Predictions of a model fitted to DFT for possibly hypothetical materials

PbBe₃Al₂O₇ [P6₃mc, #186]
functional: an ML model of an optimally tuned hybrid with spin-orbit coupling
predicted band gap: 5.64 eV

C₁₀H₂₄BrN₂NaO₅ [C2, #5]
functional: ML-DFT-HSE06
predicted band gap: 6.32 eV

Rb3Pb2Cl7 [Cm]
functional: ML-DFT-HSE06
predicted band gap: 3.63 eV

Sc3Al5O12 [Ia-3d]
functional: ML-DFT-HSE06
predicted band gap: 5.92 eV

Ba2PbUO6 [Fm-3m]
functional: ML-GW (G0W0@r2SCAN)
predicted band gap: 3.37 eV

Li₃Fe(BO₃)₂ [P2₁/c, #14]
functional: ML-DFT-HSE06
predicted band gap: 3.92 eV

Ba₆Y₂Ga₄O₁₅ [P2/c, #13]
functional: ML-DFT-HSE06
predicted band gap: 5.33 eV

CaY2MoO6 [P1]
functional: ML-DFT-HSE06
predicted band gap: 2.03 eV